# A fitted model's guesses for real and hypothetical materials

## Ca2MgZn2Sn2(PO4)4 in P1
ML-r²SCAN results
energy offset between the first and second valence bands: 1.101 eV